## Ir₅Ga₃ (#160), neutral V_Ir, μ_Ir at the Ir-rich limit
ML-r2SCAN results
formation energy: 0.19 eV

## Na(110) on CdF2(110) (fluorite structure)
ML-r2SCAN+rVV10 results
remark: this method failed a lab check
work of separation: 1.64 J/m²

## Ca2Pd6P (R-3m)
ML-r2SCAN results
predicted band gap: 0.00 eV

## Na2Cr2O7 (P-1)
ML-HSE06 results
electronic permittivity: 3.02

## monolayer arsenene on Cd(10-10)
ML-r2SCAN+rVV10 with HSE06 band edges results
remark: this method failed a lab check
electron barrier: 0.61 eV

## amorphous gallium tin zinc oxide (Ga₀.₅Sn₀.₂₈Zn₀.₂₂O₁.₅₃)
ML-r2SCAN+rVV10 results
remark: a learned potential made the glass
formation energy: -1.84 eV/atom

## amorphous SiMgON (22.7 at.% Si, 20.1 at.% Mg, 40.6 at.% O and 16.6 at.% N)
ML-HSE06 results
remark: a learned potential made the glass
predicted gap with tail states: 4.22 eV

## LiCa2CuBi2S6 (P-1), Bi and S on each other's sites, charge: 0
ML-r2SCAN results
energy to exchange two nearby atoms: 2.89 eV